Task: estimate the ML-DD-r²SCANH with spin-orbit coupling result for HgCdThPTe2 in Cmcm, no. 63.
Answer: difference between the lowest direct and fundamental band gaps (E_dir − E_g) in DD-r2SCANH 0.10 eV

Task: estimate the ML-r2SCAN result for TiIr2O6 in R-3.
Answer: A_U 1.6

Task: estimate the ML-r2SCAN result for Ba12La18Cu5Sb10 in P2, no. 3.
Answer: DFT+SOC formation energy -0.7 eV per atom

Q: What does ML-r²SCAN+rVV10 shifted to the HSE06 gap give for K2Y2ZrS6 in C2/m, no. 12?
A: The estimated energy difference ΔE (absorption onset minus band gap) is 0.65 eV.